Machine-learning estimates, not calculations

At the estimated r²SCAN+rVV10 level, a film of Y(0001) on Sc2Si2O7(110) (thortveitite type) (remark: this method failed a lab check: a work of adhesion's change between two substrates) shows a work of separation of 1.6 J/m².
At the estimated r²SCAN+rVV10 level, Pnma Ru2Si(010) on Fm-3m Rb2S(110) (remark: this method failed a lab check: work of separation) shows a work of separation of 1.21 J/m².
At the estimated r²SCAN+rVV10 level, a film of Os(0001) on Y2SiO5(001) (X2 oxyorthosilicate type) (remark: this method failed a lab check: a work of adhesion's change between two substrates) shows a work of separation of 1.13 J/m².
According to estimated r²SCAN+rVV10, a Ca(111)/YGe(111) junction has a work of separation of 1.42 J/m².